{"compound": "CuFe2(SeO4)4", "space_group": "P-1", "system": "(001) surface", "method": "an ML model of the study of adsorption in HSE06 (starting from r²SCAN's structures)", "ΔE_ads(OH) at the HSE06 level [eV]": 2.30}
{"compound": "orthorhombic PtSi(101) deposited on α-Li2O(111)", "method": "ML-r²SCAN+rVV10", "remark": "this method failed a lab check", "ideal work of separation (W_sep) [J/m^2]": 0.85}
{"compound": "I41/amd Sn(110) on P21/c Ba2TiO4(001)", "method": "ML-r²SCAN+rVV10 with HSE06 band edges", "remark": "this method failed a lab check", "barrier height Φ_Bn [eV]": 2.75}
{"compound": "(01-13) Bi20Se3 surface", "space_group": "P-3m1, trigonal", "method": "ML-r²SCAN+rVV10", "E_vac − E_F [eV]": 4.16}